Neural-network predictions for known or invented materials (not calculations).

hexagonal NiZn₂ (P6₃/mmc, #194) by ML-DFT-r2SCAN → reflectivity (450 nm) 49 %
Ag2BeSnS4 (I-4), Sb on Sn's site by ML-r2SCAN with HSE06 band edges (remark: further charges may be stable) → (0/-) level's depth below the conduction band minimum 0.4 eV
EuPaZr6O16 (I-4m2) by ML-DFT-r2SCAN → energy advantage of parallel spin alignment over the best alternative arrangement 0 meV per magnetic atom
orthorhombic Al₅As₅Os₃S₇ (P2₁2₁2₁, #19) by ML-r2SCAN+rVV10 and r2SCAN → highest piezoelectric d constant for shear deformation 1.3 pC/N